Properties predicted by machine learning for real and hypothetical materials (not calculations):

Crystal, Method, Remark, Result
interface of YAlO3 with CaSnO3 on SrTiO3(001), an ML model of a dielectric-dependent hybrid with spin–orbit coupling, this method failed a lab check, VBO (YAlO3 relative to CaSnO3) 0.60 eV
Zn0.875Cd0.125Se/Hg0.5Mg0.5S on Zn0.875Cd0.125Se(001), ML-HSE06 with spin–orbit coupling, this method failed a lab check, VBO (Zn0.875Cd0.125Se relative to Hg0.5Mg0.5S) 0.59 eV